# Approximate values from a learned model for possibly hypothetical materials

According to ML-r2SCAN, GaSrGeH in P-1 has an E_form of -0.55 eV per atom.
At the ML-r2SCAN+U level, W7TaMnCa7O32 in P1 shows an E_form of -2.77 eV per atom.
According to ML-r2SCAN+rVV10, CuN2Cl in R3m has an E_form of -0.08 eV per atom.
According to ML-r2SCAN, In2HoGdLi2Cs2O8 in P-1 has an E_form of -2.40 eV per atom.